{"compound": "KNaO", "space_group": "P4/nmm", "method": "ML-r²SCAN+rVV10", "transverse sound velocity [km s⁻¹]": 2.74}
{"compound": "(10-17) TeS₂ surface", "space_group": "R-3m, rhombohedral", "method": "ML-r²SCAN+rVV10", "predicted energy gap at the surface [eV]": 0.55}
{"compound": "La2Ir2Mn", "space_group": "C2/c", "method": "ML-DFT (r2SCAN)", "hydrostatic bulk modulus [GPa]": 96}
{"compound": "Rh(111) on Ta-ended Ta2B(001) (CuAl2 structure)", "method": "ML-r²SCAN+rVV10", "remark": "this method failed a lab check", "contact angle [deg]": 0}
{"compound": "Ni₁₂In₃Mg₄Y₇C₄", "space_group": "Cmmm, orthorhombic", "method": "ML-DFT (r2SCAN)", "absorptive part of the interband relative permittivity at 0.75 eV": 43.2}
{"compound": "SnSr₄Se₅", "space_group": "I4, tetragonal", "method": "ML-r²SCAN+rVV10 shifted to the HSE06 gap", "double refraction at long wavelengths": 0.075}
{"compound": "MgSmBa₂N₃", "space_group": "P4/mmm, tetragonal", "method": "ML-DFT (r2SCAN)", "remark": "4f moments left out", "magnetic moment [μB per atom]": 0.000}
{"compound": "AuRh₃Mg₄", "space_group": "R-3m, rhombohedral", "method": "ML-DFT (r2SCAN)", "volumetric mass density [g/cm^3]": 8.26}